Provenance: each value below was estimated by a machine-learned model emulating the named method, and none was calculated or measured. Some random noise has been added.

With ML-r2SCAN, the relaxed work of separation (cost per unit area of detaching the film, with the impurity on the more favourable face) for the Na(110)/Sn-ended 211 MAX-type Zr2SnC(0001) junction incorporating 1.1e15 atoms/cm² of F (remark: not checked against measurements) is 1.6 J/m2.
Our ML-r2SCAN estimate of the bulk-to-interface transfer energy (dopant energy at the best interface site minus that in the semiconductor) for substitutional Sb on the Si site placed at the Pd2Si-on-SiGe(110) interface (remark: an idealized interface) is -1.39 eV.
For B-ended aluminium diboride-type ZrB2(0001) coated with La(111), with Cl at 0.86 monolayer coverage at the boundary (remark: this method has passed no lab check, and failed one on pairs that react), the ML-r2SCAN+rVV10 impurity-modified work of separation is about 3.6 J/m².
For the segregation energy per atom (most stable interface position minus a position inside the semiconductor) for As at a site normally held by Ge at the interface of Tl on Ge(001) (remark: an idealized interface), the ML-r2SCAN value is about -1.4 eV.
For the Co(0001)/Ti-ended PbTiO3(100) (tetragonal perovskite structure) junction incorporating N impurities at 1.2e15 cm⁻² (remark: this method failed a lab check: a work of adhesion's change between two substrates), the ML-r2SCAN+rVV10 separation energy per unit area (after relaxation, impurity kept on the side that minimizes the energy) is 0.7 J/m².
With the ML-r2SCAN+rVV10 functional, the work of separation after relaxation for La(111) deposited over an amount of C equivalent to 3/4 ML on CrB-type VB(101) (remark: this method has passed no lab check, and failed one on pairs that react) works out to 2.8 J/m².
For a defect pair in germanium with the F_i defect next to Re occupying one Ge site, we find the ML-HSE06 pair dissociation energy (energy needed to split the neutral pair into isolated neutral defects) to be 1.3 eV.
In the ML-HSE06 description of one O atom in place of a host N atom as a nearest neighbour of the Au_i defect in β-Si3N4, the pair binding energy (energy of the isolated neutral defects minus that of the neutral pair) is 2.7 eV.
Note on C at an interstitial site as a nearest neighbour of Zr substituting for Ge in SiGe: pair binding energy (energy of the isolated neutral defects minus that of the neutral pair) with ML-HSE06 is about 2.44 eV.
